Properties predicted by machine learning for materials that may not exist

We ran ML-r2SCAN+rVV10 on a neutral vacant Ag site (Va_Ag) in orthorhombic TlZn2AgIr10Se20 in Pmn21, orthorhombic (at the Ag-rich extreme) and found that its ΔE_f is 0.43 eV.
We ran ML-DFT-HSE06 on monoclinic Sc2(TeO4)3(100) surface in C2/c, monoclinic (from the bulk band edges) and found that its ionization potential is 9.04 eV.
When tetragonal Sc12Si3Se3N2 in I4/m, tetragonal is calculated with ML-DFT-r2SCAN, the formation energy is -1.25 eV/atom.
When Er0.7Ba0.3O1.35 on Si is calculated with ML-r2SCAN with hybrid band edges (remark: a learned potential made the glass; this method failed a lab check; 4f levels left out), the conduction band offset ΔE_c (positive if lower in Si) is 1.37 eV.
When monoclinic Hf4Co3Mn in C2/m, monoclinic is calculated with ML-DFT-r2SCAN, the plasma energy ħω_p is 3.04 eV.
We ran ML-DFT-r2SCAN on Co and Al on each other's sites in Hf3AlFeCoRh4 in R3m (charge: 0) and found that its defect formation energy E_form of a closely spaced antisite pair is 0.90 eV.
When a-Si0.58Y0.21Ti0.1La0.11O1.528N0.208 is calculated with ML-DFT-r2SCAN (remark: a learned potential made the glass), the form. energy is -2.98 eV/atom.
When In3Te4 in Fd-3m is calculated with ML-DFT-r2SCAN, the electrical resistivity at 300 K is 121 μΩ cm.
We ran an ML model of a dielectric-dependent hybrid + SOC on the SrxCa1−xTiO3 (x = 0.5)/KTaO3 heterojunction, strained to KTa0.25Nb0.75O3 (001) (remark: this method failed a lab check) and found that its valence band offset ΔE_v (positive if lower in KTaO3) is 0.35 eV.
When monoclinic Zn3GaNi4PtRh3 in P2/c, monoclinic is calculated with ML-DFT-r2SCAN, the plasma energy ħω_p is 4.19 eV.
We ran ML-DFT-r2SCAN on PtCuAu5 in Cmmm and found that its plasma energy ħω_p is 6.62 eV.
When tetragonal Mn2Ni3Ga4Al in P-4m2, tetragonal is calculated with ML-DFT-r2SCAN, the estimated bandgap is 0.00 eV.